Predictions of a model fitted to DFT for possibly hypothetical materials:

ML-DFT (r2SCAN) predicts that a neutral Y vacancy (V<sub>Y</sub>) in Ga3 Y5 (space group No. 140) (at the Y-rich extreme) has a defect formation enthalpy ΔH<sub>f</sub> of 1.91 eV.